* Ag$_6$SbAu (P4/mmm, tetragonal): ML-r²SCAN ħω_p 6.14 eV
* DyPdBiSi$_2$ (I$\bar{4}$m2, tetragonal): ML-r²SCAN electrical resistivity at 300 K 31.0 micro-ohm cm
* amorphous P0.5Ge0.5O1.64N0.41 on GaN: ML-r2SCAN with hybrid band edges (remark: a learned potential made the glass; this method failed a lab check) electron tunneling barrier 2.49 eV
* YPt$_4$Al$_3$ (I4/mmm, tetragonal): ML-r²SCAN compression modulus 167 GPa
* CoAl(110) on an Y$_2$O$_3$(110) (bixbyite structure) substrate: ML-r2SCAN+rVV10 with HSE06 band edges n-type SBH 2.26 eV
* Pd$_3$S$_2$(10$\bar{1}$4) surface (R32, rhombohedral): ML-r2SCAN+rVV10 specific surface energy 0.87 J/m²
* V$_{16}$CoCu$_7$Ag$_7$Rh (R3m, rhombohedral): ML-r²SCAN shear modulus μ 47.8 GPa
* ReRuIr2 (Cmcm), (110) surface: ML-r²SCAN specific surface energy 3.19 J/m²